* Ti3Zr on amorphous SiO2: ML-r²SCAN (remark: a learned potential made the glass; this method failed a lab check) effective work function of the metal on the dielectric 3.72 eV
* film of largely disordered W3Os on a-Al2O3: ML-r²SCAN (remark: a learned potential made the glass; this method failed a lab check) effective work function of the metal on the dielectric 4.44 eV
* CrTi on amorphous HfO2 with 2 O/nm² between them: ML-r²SCAN (remark: a learned potential made the glass; this method failed a lab check) effective work function of the metal on the dielectric 3.65 eV
* film of Al3Ti on a-HfO2: ML-r²SCAN (remark: a learned potential made the glass; this method failed a lab check) effective work function of the metal on the dielectric 3.49 eV
* film of Ni3Co on a-HfSiO4: ML-r²SCAN (remark: a learned potential made the glass; this method failed a lab check) effective work function of the metal on the dielectric 4.52 eV
* film of Co3Au on a-ZrO2: ML-r²SCAN (remark: a learned potential made the glass; this method failed a lab check) effective work function of the metal on the dielectric 4.48 eV
* film of largely disordered HfLu on a-ZrO2, with 4.5 O/nm² at the interface: ML-r²SCAN (remark: a learned potential made the glass; this method failed a lab check) effective work function of the metal on the dielectric 3.43 eV
* film of Zr3Cu on a-Al2O3: ML-r²SCAN (remark: a learned potential made the glass; this method failed a lab check) effective work function of the metal on the dielectric 3.72 eV
* film of Ru3Ir on a-HfO2: ML-r²SCAN (remark: a learned potential made the glass; this method failed a lab check) effective work function of the metal on the dielectric 4.44 eV
* film of PbPt on a-Al2O3: ML-r²SCAN (remark: a learned potential made the glass; this method failed a lab check) effective work function of the metal on the dielectric 4.16 eV
* film of V3Ta on a-ZrO2: ML-r²SCAN (remark: a learned potential made the glass; this method failed a lab check) effective work function of the metal on the dielectric 3.91 eV
* film of CaPt on a-SiO2: ML-r²SCAN (remark: a learned potential made the glass; this method failed a lab check) effective work function of the metal on the dielectric 3.05 eV
* film of largely disordered TaY on a-HfO2, with 7 O/nm² at the interface: ML-r²SCAN (remark: a learned potential made the glass; this method failed a lab check) effective work function of the metal on the dielectric 3.34 eV
* film of crystalline Ta3HfC4 on a-Al2O3, with 4.5 O/nm² at the interface: ML-r²SCAN (remark: a learned potential made the glass; this method failed a lab check) effective work function of the metal on the dielectric 4.03 eV
* film of largely disordered Hf3Be on a-ZrO2: ML-r²SCAN (remark: a learned potential made the glass; this method failed a lab check) effective work function of the metal on the dielectric 3.60 eV
* Cr3Ir on amorphous ZrO2: ML-r²SCAN (remark: a learned potential made the glass; this method failed a lab check) effective work function of the metal on the dielectric 4.25 eV
* film of Re3Fe on a-HfSiO4: ML-r²SCAN (remark: a learned potential made the glass; this method failed a lab check) effective work function of the metal on the dielectric 4.43 eV
* Co3Rh on amorphous ZrO2 with 7 O/nm² between them: ML-r²SCAN (remark: a learned potential made the glass; this method failed a lab check) effective work function of the metal on the dielectric 5.34 eV
* film of Mn3Be on a-ZrO2: ML-r²SCAN (remark: a learned potential made the glass; this method failed a lab check) effective work function of the metal on the dielectric 4.11 eV
* CrAl on amorphous SiO2: ML-r²SCAN (remark: a learned potential made the glass; this method failed a lab check) effective work function of the metal on the dielectric 3.93 eV
* film of YSb on a-ZrO2: ML-r²SCAN (remark: a learned potential made the glass; this method failed a lab check) effective work function of the metal on the dielectric 3.59 eV
* film of BaGa on a-ZrO2: ML-r²SCAN (remark: a learned potential made the glass; this method failed a lab check) effective work function of the metal on the dielectric 3.53 eV
* film of largely disordered CrMn on a-ZrO2: ML-r²SCAN (remark: a learned potential made the glass; this method failed a lab check) effective work function of the metal on the dielectric 4.00 eV